Machine-learning estimates, not calculations

ML-estimated r2SCAN+rVV10 predicts that a film of Cs2PtCl6 (111) on cubic GaN (111)A has a work of separation of 0.45 J/m².
ML-estimated r2SCAN+rVV10 gives a film of Ti2AlC (0001) on LaSF (101) (remark: this method failed a lab check: work of separation) a work of separation of 2.17 J/m².
ML-estimated r2SCAN+rVV10 gives P4/mmm TiAlN2(110) [rock salt (100)] on Fm-3m Pt(111) a work of separation of 3.33 J/m².
ML-estimated r2SCAN+rVV10 predicts that Fm-3m Au(111) on I4/mmm Rb2HgO2(001) (remark: this method failed a lab check: work of separation) has a work of separation of 0.39 J/m².
ML-estimated r2SCAN+rVV10 gives R-3m RbNdS2(10-14) on Pnma Nd2S3(101) a work of separation of 0.82 J/m².
ML-estimated r2SCAN+rVV10 predicts that a film of Y2C (10-14) on Sr2SnS4 (100) (remark: this method failed a lab check: work of separation) has a work of separation of 2.44 J/m².
ML-estimated r2SCAN+rVV10 predicts that a film of Cu2GeSe3 (010) on Si (110) has a work of separation of 2.18 J/m².
ML-estimated r2SCAN+rVV10 predicts that a film of Pb (100) on Y3Ge5 (001) has a work of separation of 0.96 J/m².
ML-estimated r2SCAN+rVV10 predicts that a film of IrGe (001) on KCl (100) (remark: this method failed a lab check: work of separation) has a work of separation of 0.37 J/m².
ML-estimated r2SCAN+rVV10 predicts that a film of YGe3 (021) on Th3N4 (01-15) (remark: this method failed a lab check: work of separation) has a work of separation of 1.45 J/m².
ML-estimated r2SCAN+rVV10 gives a film of PtAl (111) on MgAl2C2 (0001) (remark: this method failed a lab check: work of separation) a work of separation of 2.44 J/m².
ML-estimated r2SCAN+rVV10 predicts that a film of Mo5Si3 (101) on PtCoO2 (0001) has a work of separation of 6.3 J/m².
ML-estimated r2SCAN+rVV10 predicts that a film of ZnSnF6 (01-12) on Ba3V2O8 (0001) has a work of separation of 0.44 J/m².
ML-estimated r2SCAN+rVV10 gives a film of NaHoS2 (10-14) on BaAgP (10-10) a work of separation of 0.57 J/m².
ML-estimated r2SCAN+rVV10 gives a film of Cr3C2 (101) on BaMgF4 (010) (remark: this method failed a lab check: work of separation) a work of separation of 0.84 J/m².
ML-estimated r2SCAN+rVV10 predicts that a film of Ti (10-11) on trigonal SiO2 (10-10) (remark: this method failed a lab check: work of separation) has a work of separation of 3.89 J/m².